At the ML-r2SCAN+rVV10 level, Bi8Sb8TeSe7Cl8 (space group P-1, #2) shows a shear modulus μ of 12 GPa.
At the ML-r²SCAN level, Zr4CoCu3Ge4 (space group P-43m) shows a bulk modulus B of 138 GPa.
At the ML-r²SCAN level, non-crystalline (SiO2)0.535(La2O3)0.14(Al2O3)0.134(SrO)0.191 (remark: a learned potential made the glass) shows an ε_s of 10.
According to ML-r2SCAN+rVV10, Cu2HgSnTe3Se (space group Cm, #8) has an E_form of -0.2 eV atom⁻¹.
At the ML-r2SCAN+U level, Na2Ni2PtO6 (space group C2/m) shows an E_form of -1.2 eV atom⁻¹.
According to ML-r²SCAN, Tm3Cu3Bi4 (space group I-43d, #220) has a total (electronic + ionic) dielectric constant of 37.
According to ML-r²SCAN, crystalline MoTa deposited on HfO2, with 4.5 interfacial O atoms per nm² (remark: a learned potential made the glass) has a rigid work of separation of 2.9 J m-2.
According to ML-HSE06, Mg2Ru2O7 (space group Fd-3m, #227) has a high-frequency dielectric constant of 9.
According to ML-r2SCAN+rVV10 with HSE06 band edges, 1L-Bi2Te3/Ta2Se (remark: this method failed a lab check) has a Schottky barrier to the conduction band of -0.7 eV.
According to ML-r2SCAN+rVV10 with HSE06 band edges, the KCl(110) (rock salt structure)–W(110) interface has a Schottky barrier to the conduction band of 2.1 eV.
At the ML-r²SCAN level, Sc4Zr15N20 (space group R-3m, #166) shows a predicted band gap E_g of 0.0 eV.
At the ML-HSE06 level, a KNaZrO3(010) slab (space group Pna21, #33) (from the bulk band edges) shows an ionization energy of 4.8 eV.
At the ML-r²SCAN level, ScCu4Ag (space group Pmmm, #47) shows a shear modulus μ of 43 GPa.
At the ML-r2SCAN+rVV10 level, a BaS(100) [Fm-3m]/ThOSe(001) [P4/nmm] stack (remark: this method failed a lab check) shows a work of separation of 0.4 J m-2.
According to an ML model of a dielectric-dependent hybrid + spin-orbit coupling, the interface of Ba0.5Sr0.5Zr0.5Hf0.5O3 with KSbO3, coherently strained to (001)-oriented Ba0.5Sr0.5Zr0.75Hf0.25O3 (remark: this method failed a lab check) has a valence band offset (Ba0.5Sr0.5Zr0.5Hf0.5O3 relative to KSbO3) of -0.3 eV.
At the ML-r²SCAN level, SrPbTi2S6 (space group Amm2, #38) shows an effective mass of holes of 0.6 m_e.
At the ML-r²SCAN level, non-crystalline (Al2O3)0.548(SiO2)0.413(Y2O3)0.04 (remark: a learned potential made the glass) shows a predicted band gap including tail states of 4.4 eV.
At the ML-r²SCAN level, NaGdMgN2 (space group P3m1, #156) shows an E_form of -0.9 eV atom⁻¹.
According to ML-r²SCAN, the (0001) surface of BaCrSc2Te4 (space group R-3m) has a γ_surf of 0.6 J m-2.
At the ML-r²SCAN level, SrLuAl3O7 (space group Cmm2, #35) shows an electron effective mass of 0.4 m_e.
At the ML-r2SCAN+U level, Ba3Co2O5Cl2 (space group Imm2, #44) shows a bulk modulus B of 66 GPa.
According to ML-HSE06+D3, Dy2GeH2 (space group R-3m, #166) (remark: 4f levels left out) has a predicted band gap E_g of 0.0 eV.
At the ML-r2SCAN+rVV10 level, P6/mmm AlB2(10-12) on P4/mmm CuAu(001) (remark: this method failed a lab check) shows a work of separation of 3.4 J m-2.
According to ML-HSE06 + spin-orbit coupling, the interface of GaAsSb (Sb content 50%) with Al0.625Ga0.375As0.875Sb0.125, coherently strained to (001)-oriented InP (remark: this method failed a lab check) has a conduction band offset (Al0.625Ga0.375As0.875Sb0.125 relative to GaAs0.5Sb0.5) of 0.3 eV.